Machine-learning estimates, not calculations

compound; functional; work of separation per unit area [J m⁻²]
Pm-3n V3Sb(100) on P63/mmc PdTe(10-10); surrogate r²SCAN+rVV10; 2.56